Surrogate-model predictions for possibly hypothetical materials (not first-principles results)

ML-hybrid DFT (HSE06) predicts that MnSn7O16 (space group Immm) has a static dielectric constant of 12.8.

ML-r²SCAN+rVV10 and HSE06 predicts that CsCdCl3 (space group P63/mmc) has a static dielectric constant of 7.8.

ML-r²SCANh predicts that Ag2FeSiS4 (space group Pmn21) has a static dielectric constant of 8.4.

ML-DFT (r2SCAN) predicts that CsTiGaSnF8 (space group P2) has a static dielectric constant of 15.7.

ML-DFT (r2SCAN) gives ordered HfPtSn0.5Ge0.5 (space group I4) a static dielectric constant of 20.9.

ML-DFT (r2SCAN) predicts that Ca2GeB2O7 (space group P-421m) has a static dielectric constant of 9.3.

ML-r²SCAN+U and HSE06 predicts that ScCrWO6 (space group P42nm) has a static dielectric constant of 23.6.

ML-r²SCAN+rVV10 predicts that Bi2TeSe2 (space group R3m) has a static dielectric constant of 62.6.

ML-r²SCAN and r²SCAN+rVV10 gives BaMg2Se3 (space group Immm) a static dielectric constant of 15.5.

ML-r²SCAN and r²SCAN+rVV10 predicts that Cs4NiPtAs4 (space group Pnnm) has a static dielectric constant of 11.8.

ML-r²SCAN and r²SCAN+rVV10 predicts that Cs2P2S6 (space group Immm) has a static dielectric constant of 5.58.

ML-DFT (r2SCAN) predicts that CdGaAlSnP4 (space group I-4) has a static dielectric constant of 11.8.

ML-r²SCAN+U and HSE06 gives MgGe(BO3)2 (space group P-1) a static dielectric constant of 8.2.

ML-DFT (r2SCAN) gives FrAl5Se4S4 (space group P-42m) a static dielectric constant of 7.7.

ML-DFT (r2SCAN) gives ordered Na0.8Li1.2SiHgTe4 (space group Pmn21) a static dielectric constant of 12.2.

ML-r²SCAN+U and HSE06 gives GdMoO4 (space group I41/amd) a static dielectric constant of 13.2.